Approximate values: calculated results with some random noise added.

For the Ga_Hf–C_O pair in HfZrO4 (hafnium zirconate) (Pc, #7, alloy in an ordered configuration), the pairing energy (C_O⁺² + Ga_Hf⁻¹ -> (C_O-Ga_Hf)⁺¹, positive if bound) expected from approximate HSE06 is 2.50 eV.
In the case of the V_Ga–Mg_Ga pair in GaN (gallium mononitride) (remark: Mg_Ga–v_Ga(+2) can rearrange into a lower defect; the host may rearrange around Mg_Ga–v_Ga(+2); Mg_Ga–v_Ga can rearrange into a lower defect), the pairing energy (E_F at the VBM, positive if bound) from approximate HSE06 is about 1.9 eV.
The approximate HSE06 number for the pairing energy (E_F at midgap, positive if bound) of the Sb_Ge–As_Ge pair in rutile germanium(IV) oxide is about -0.2 eV.
The predicted pairing energy (Fe_Ga⁰ + Li_Ga⁺¹ -> (Fe_Ga-Li_Ga)⁺¹, positive if bound) for the Li_Ga–Fe_Ga pair in GaN (gallium mononitride), using approximate r2SCAN, is about 0.4 eV.
For the pairing energy (F_O⁻¹ + F_O⁻¹ -> (F_O-F_O)⁻², positive if bound) of the F_O–F_O pair in quartz-type germanium(IV) oxide, approximate r2SCAN yields about -0.94 eV.
